Machine-learning estimates, not calculations

CaF$_{2}$ [Fm$\bar{3}$m], vanadium diffusing interstitially, fluorite-type, triply positive / ML-estimated HSE / migration barrier: 2.06 eV
Cu2O [Pn-3m], interstitially diffusing Co in charge state +3, cuprite / estimated HSE06 / hopping barrier for long-range diffusion: 0.95 eV